Machine-learning estimates, not calculations

Calculations on Pm-3n Nb3Pt(111) on P6/mmm ThNi2(0001) with surrogate r²SCAN+rVV10 yield a work of separation of 5.04 J/m2.
Calculations on hexagonal InN(10-10) covered by cubic CuI(110) with surrogate r²SCAN+rVV10 yield a work of separation of 1.15 J/m2.
Calculations on P42/mnm RuO2(110) on I4/m Nb5Se4(110) with surrogate r²SCAN+rVV10 yield a work of separation of 1.72 J/m2.
With surrogate r²SCAN+rVV10, we obtain for tetragonal Ba2ZnN2(001) covered by cubic ScSe(100) (remark: this method failed a lab check: work of separation) a work of separation of 0.76 J/m2.
Calculations on Fm-3m LiBr(110) on Pbca HfO2(010) with surrogate r²SCAN+rVV10 yield a work of separation of 1.32 J/m2.
With surrogate r²SCAN+rVV10, we obtain for Ruddlesden-Popper Ba2ZrS4(101) covered by fcc Rh(100) (remark: this method failed a lab check: work of separation) a work of separation of 1.9 J/m2.
With surrogate r²SCAN+rVV10, we obtain for orthorhombic Ru2Si(010) covered by cubic YB12(110) a work of separation of 4.44 J/m2.
Calculations on cubic SrTl(110) covered by cubic LaH2(111) with surrogate r²SCAN+rVV10 yield a work of separation of 1.05 J/m2.